Machine-learning estimates, not calculations

The C_Ga-Y_Ga associate in GaN was studied in ML-predicted HSE06, where its association energy (positive means attraction) for (C_Ga–Y_Ga)^{0} from C_Ga^{1+} + Y_Ga^{0} + e⁻ equals 0.75 eV.
Within ML-estimated HSE06, the Sn_Mg-Na_i associate in MgO is found to have an association energy (positive means attraction) for neutral defects of 0.79 eV.
Within surrogate HSE06, As on O's site next to F on O's site in rutile TiO2 (space group P42/mnm) is found to have an association energy (positive means attraction) for (As_O–F_O)^{4+} from As_O^{3+} + F_O^{1+} of 0.11 eV.
Within ML-predicted HSE06, Be on Hf's site next to interstitial Li in monoclinic HfO2 (space group P21/c) (remark: shallow levels aren't counted) is found to have a (1+/1−) defect level above the top of the valence band of 1.14 eV.
Within ML-estimated HSE06, Ni on Zr's site next to Ti on Zr's site in monoclinic ZrO2 (space group P21/c) (remark: shallow levels aren't counted) is found to have a (1+/0) defect level above the top of the valence band of 0.59 eV.
Within estimated r2SCAN, S migration by the vacancy mechanism in CaF2 (space group Fm-3m) (fluorite-type, on F's site, paired with a vacancy of F, charge 0) is found to have a migration barrier of 1.55 eV.
Within surrogate HSE06, the V_Hf-Co_i associate in HfZrO4 (space group Pc, no. 7) (an ordered alloy) (remark: shallow levels aren't counted) is found to have a (1+/0) defect level below the bottom of the conduction band of 4.04 eV.
Within ML-predicted r2SCAN, Re_i migration in CdTe (2+ charge state) is found to have a migration barrier of 0.74 eV.
Within surrogate HSE06, Mo on Si's site next to interstitial Li in Si2N2O (space group Cmc21) (remark: shallow levels aren't counted) is found to have a (1−/2−) defect level above the top of the valence band of 6.31 eV.
The Cl_O-N_O associate in cubic Y2O3 (space group Ia-3, no. 206) was studied in ML-predicted HSE06, where its association energy (positive means attraction) for (Cl_O–N_O)^{4+} from Cl_O^{1+} + N_O^{3+} equals -0.12 eV.
The Hf_In-S_P associate in InP was studied in surrogate HSE06 (remark: shallow levels aren't counted), where its (1+/0) defect level above the top of the valence band equals 1.3 eV.
Ga-vacancy-assisted migration of Ga-site Cu in GaP (5- charge state) was studied in estimated r2SCAN, where its migration barrier equals 1.96 eV.
Within ML-predicted HSE06, Bi on Si's site next to S on Si's site in 3C-SiC (space group F-43m) is found to have an association energy (positive means attraction) for (Bi_Si–S_Si)^{1+} from Bi_Si^{1+} + S_Si^{0} of 0.47 eV.
Within estimated HSE06, the Ge_Si-Cu_i associate in quartz (SiO2) (space group P3_221, no. 154) is found to have an association energy (positive means attraction) for (Ge_Si–Cu_i)^{1-} from Ge_Si^{0} + Cu_i^{1-} of 1.75 eV.
Within ML-estimated r2SCAN, interstitial vanadium diffusion in tetragonal SnO (space group P4/nmm, no. 129) (5+ charge state) is found to have a migration barrier of 1.2 eV.
The Zn_In-Cl_i associate in cubic In2O3 was studied in ML-HSE06, where its association energy (positive means attraction) for Fermi level at the host's own trapped hole's level equals 0.3 eV.
Bi_i migration in hexagonal La2O3 (space group P-3m1, no. 164) (1+ charge state) was studied in ML-HSE06, where its migration barrier equals 0.78 eV.
Within surrogate r2SCAN, interstitial vanadium diffusion in wurtzite BeO (space group P6_3mc, no. 186) (1+ charge state) is found to have a migration barrier of 1.85 eV.
Within ML-HSE06, the Al_Si-Na_Si associate in beta-Si3N4 (remark: shallow levels aren't counted) is found to have a (1+/0) defect level above the top of the valence band of 0.29 eV.
The B_Ge-N_O associate in rutile GeO2 (space group P4_2/mnm, no. 136) was studied in estimated HSE06, where its association energy (positive means attraction) for (B_Ge–N_O)^{2+} from B_Ge^{0} + N_O^{2+} equals 3.16 eV.
Within surrogate HSE06, Be on C's site next to Be on C's site in C (space group Fd-3m) is found to have an association energy (positive means attraction) for E_F at the VBM of 4.24 eV.
Within ML-r2SCAN, Cd_i migration in rutile SnO2 (space group P4_2/mnm, no. 136) (2+ charge state) is found to have a migration barrier of 0.16 eV.
Within surrogate HSE06, the Ba_Ga-Mg_Zn associate in InGaZnO4 (space group P2/m, no. 10) (an ordered alloy) is found to have an association energy (positive means attraction) for (Ba_Ga–Mg_Zn)^{1+} from Ba_Ga^{1+} + Mg_Zn^{0} of 0.12 eV.
Sc on Al's site next to Se on N's site in wurtzite AlN (space group P63mc) was studied in estimated HSE06, where its association energy (positive means attraction) for E_F at the CBM equals 0.47 eV.
The C_Zn-Si_Zn associate in ZnSe was studied in ML-estimated HSE06, where its association energy (positive means attraction) for E_F at midgap equals 0.39 eV.
Within ML-r2SCAN, Zn-vacancy-assisted migration of Zn-site Mo in ZnO (2- charge state) is found to have a migration barrier of 1.43 eV.
Ti migration by the interstitial mechanism in YOF (space group R-3m) (rhombohedral, charge +2) was studied in ML-predicted r2SCAN, where its migration barrier equals 1.79 eV.
The Cl_N-C_i associate in c-BN was studied in ML-HSE06, where its association energy (positive means attraction) for E_F at the CBM equals 3.21 eV.
The N_Se-Sn_W associate in 2H-WSe2 (space group P6_3/mmc, no. 194) was studied in estimated HSE06, where its association energy (positive means attraction) for neutral defects equals 0.13 eV.
Within surrogate HSE06, the B_Si-Be_Si associate in ZrSiO4 (space group I4_1/amd, no. 141) (remark: shallow levels aren't counted) is found to have a (1−/2−) defect level above the top of the valence band of 2.11 eV.
Mo migration by the vacancy mechanism in Au (space group Fm-3m) (fcc, on Au's site, paired with a vacancy of Au) was studied in ML-estimated r2SCAN, where its migration barrier equals 1.1 eV.
Within estimated HSE06, the Si_O-Sn_Al associate in alpha-Al2O3 (remark: shallow levels aren't counted) is found to have a (3+/1+) defect level above the top of the valence band of 2.62 eV.